Machine-learning estimates, not calculations

rock-salt MgO, Ti atom occupying a Mg site next to a Cu interstitial
functional: ML-predicted HSE06
remark: shallow levels aren't counted
thermodynamic +4/+3 level above the valence band: 1.57 eV

Hf0.5Zr0.5O2 in hafnia's polar orthorhombic form, with Hf and Zr in alternate (001) planes, 1NN complex of Ge at a site normally held by Hf with Zn at a site normally held by Hf
functional: ML-HSE06
remark: shallow levels aren't counted
location of ε(0/-1) above the valence band edge: 1.24 eV